compound & symmetry & method & resistivity times mean free path along best axis [×10⁻¹⁶ Ω m²] \\
\hline
As4 O4 Zr3 & #6 & ML-r²SCAN & 30.9 \\
Ge1 S4 Se4 Tc4 V1 & #51 & ML-r²SCAN & 52.9 \\
Au4 Cu1 Ga2 Zr1 & #166 & ML-r²SCAN & 11.4 \\
La2 Pd2 Sn2 Sr1 & #12 & ML-r²SCAN & 28.3 \\
Y2Ti2Ni15 & R-3m & ML-r²SCAN & 16.5 \\
Y3NiRh & P21/m & ML-r²SCAN & 19.4 \\
Ni6 W7 & #166 & ML-r²SCAN & 13.3 \\
B4 Be1 Er1 & #55 & ML-r²SCAN & 13.6 \\